These calculated values have been blurred a little, so none is exact

Formula & Symmetry & System & Method & Remark & Result \\
\hline
bixbyite indium oxide & - & (Mg_In + F_i) complex & approximate HSE & Mg_In–F_i can rearrange into a lower defect; F_i can rearrange into a lower defect & binding energy for Fermi level in the middle of the gap (isolated defects minus complex) -0.08 eV \\
hexagonal lanthanum oxide & - & interstitial indium diffusion, q=+1 & approximate HSE & - & migration barrier in the (0 0 1) plane 0.24 eV \\
α-quartz silica & P3221 & (As_Si + V_Si) complex & approximate HSE & - & binding energy for neutral defects (isolated defects minus complex) 2.73 eV \\
h-boron nitride & - & (Al_B + Be_B) complex & approximate HSE & - & charge-state transition level (+/0) referenced to the VBM 0.15 eV \\
monoclinic ordered Hf0.5Zr0.5O2 & Pc & (La_Hf + Sr_Hf) complex, chemically ordered alloy & approximate HSE & the host may rearrange around La_Hf–Sr_Hf(-1) & charge-state transition level (0/−) under the CBM 4.54 eV \\
gallium arsenide & - & (C_As + Si_As) complex & approximate HSE & - & binding energy for neutral defects (isolated defects minus complex) -0.16 eV \\
ordered crystalline IGZO & - & interstitial titanium diffusion, q=+4 & approximate r²SCAN & In r2SCAN a form with the displaced host atom further from the guest, or the host further rearranged, lies up to 0.9 eV below the lowest compact form & migration energy along [0 1 0] 1.97 eV \\
3C-silicon carbide & F-43m & (P_Si + H_i) complex & approximate HSE & - & charge-state transition level (2+/0) referenced to the VBM 1.06 eV \\
wurtzite GaN & P63mc & Fe on Ga's site next to Li on Ga's site & approximate HSE & - & charge-state transition level (0/−) referenced to the VBM 0.41 eV \\
monoclinic hafnium oxide & - & (Ti_Hf + Li_i) complex & approximate HSE & - & binding energy for neutral defects (isolated defects minus complex) 2.7 eV \\
cubic yttrium oxide & - & (N_O + N_O) complex & approximate HSE & - & binding energy for N_O^• + N_O^•• ⇌ (N_O-N_O)^••• (isolated defects minus complex) 4.24 eV \\
2H-molybdenum disulfide & P63/mmc & (O_S + V_S) complex & approximate HSE & - & binding energy for Fermi level at the valence band maximum (isolated defects minus complex) 0.33 eV \\
aluminum nitride & - & (Ge_Al + V_N) complex & approximate HSE & - & charge-state transition level (+/0) under the CBM 2.52 eV \\
ZrO2 & P21/c & Au migration by the interstitial mechanism, monoclinic, charge -1 & approximate HSE & The r2SCAN search in 96 sites also met a path whose top is at only about 1.3 eV & migration barrier in the (1 0 0) plane 1.97 eV \\
β-gallium oxide & - & (F_O + Li_Ga) complex & approximate HSE & - & charge-state transition level (+/0) under the CBM 3.22 eV \\
alpha-quartz germanium dioxide & P3121 & (Hf_Ge + H_i) complex & approximate HSE & the host may rearrange around Hf_Ge–H_i(-1) & charge-state transition level (+/−) under the CBM 0.25 eV \\